1. tetragonal RuZnTi₂Hf (P4/mmm, No. 123): ML-DFT-r2SCAN permittivity at 633 nm (ε1) 2.4
2. Ti2NiGe (P4/mmm): ML-DFT-r2SCAN permittivity at 633 nm (ε1) 1.6
3. monoclinic Hf₉Cs₂N₁₂ (C2/m, No. 12): ML-DFT-r2SCAN permittivity at 633 nm (ε1) 3.9
4. Ta4Rh5Pt (P-1): ML-DFT-r2SCAN permittivity at 633 nm (ε1) 5.2